| Crystal | Symmetry | Functional | Bulk modulus B [GPa] |
|---|---|---|---|
| Ba2Mn2As2PtO12 | P-3m1 | ML-r2SCAN+U | 96 |
| Sr3LiNbAl2Ge2O13 | P-1 | ML-r2SCAN meta-GGA | 88 |